Surrogate-model predictions

{"formula": "NaCl-type ErAs(100)/orthorhombic CrB(111) interface", "xc": "ML-r²SCAN+rVV10", "interfacial work of separation [J/m²]": 2.2}
{"formula": "hexagonal HfB2(0001)/cubic TaC(100) interface", "xc": "ML-r²SCAN+rVV10", "interfacial work of separation [J/m²]": 4.23}
{"formula": "tetragonal V8N(110)/cubic GeTe(110) interface", "xc": "ML-r²SCAN+rVV10", "remark": "this method failed a lab check: work of separation", "interfacial work of separation [J/m²]": 2.94}
{"formula": "tetragonal MnIr(110)/cubic Cu3TaSe4(110) interface", "xc": "ML-r²SCAN+rVV10", "remark": "this method failed a lab check: work of separation", "interfacial work of separation [J/m²]": 1.87}
{"formula": "cubic CdTe(110)/hexagonal TlInS2(0001) interface", "xc": "ML-r²SCAN+rVV10", "interfacial work of separation [J/m²]": 0.21}
{"formula": "hexagonal Hf3Al3C5(0001)/hexagonal YB2(10-11) interface", "xc": "ML-r²SCAN+rVV10", "interfacial work of separation [J/m²]": 2.39}
{"formula": "cubic NiMnSb(111)/α-Pt2Si(112) interface", "xc": "ML-r²SCAN+rVV10", "interfacial work of separation [J/m²]": 3.31}
{"formula": "hexagonal WC(11-20)/trigonal CaMg2As2(0001) interface", "xc": "ML-r²SCAN+rVV10", "remark": "this method failed a lab check: work of separation", "interfacial work of separation [J/m²]": 1.84}
{"formula": "hexagonal LaCu2(10-10)/cubic InAs(111)A interface", "xc": "ML-r²SCAN+rVV10", "remark": "this method failed a lab check: work of separation", "interfacial work of separation [J/m²]": 1.96}
{"formula": "Fm-3m ZrN(100) on Fm-3m NbC(100)", "xc": "ML-r²SCAN+rVV10", "interfacial work of separation [J/m²]": 3.52}
{"formula": "P-3m1 Ti2O(0001) on I222 Ag2BaSnSe4(001)", "xc": "ML-r²SCAN+rVV10", "remark": "this method failed a lab check: work of separation", "interfacial work of separation [J/m²]": 2.62}
{"formula": "Pnnm Pd2B(101) on P63/mmc Nb2GaC(0001)", "xc": "ML-r²SCAN+rVV10", "interfacial work of separation [J/m²]": 4.61}
{"formula": "Mn5Si3-type Y5Si3(10-10)/tetragonal Sn(101) interface", "xc": "ML-r²SCAN+rVV10", "interfacial work of separation [J/m²]": 2.33}
{"formula": "tetragonal TiAlN2(001) [rock salt (100)]/cubic VH2(111) interface", "xc": "ML-r²SCAN+rVV10", "interfacial work of separation [J/m²]": 2.12}
{"formula": "Pna21 ZnCl2(010) on P42/mnm ZnF2(110)", "xc": "ML-r²SCAN+rVV10", "interfacial work of separation [J/m²]": 0.68}
{"formula": "monoclinic NbTe2(20-1)/cubic ZrO2(111) interface", "xc": "ML-r²SCAN+rVV10", "remark": "this method failed a lab check: work of separation", "interfacial work of separation [J/m²]": 0.43}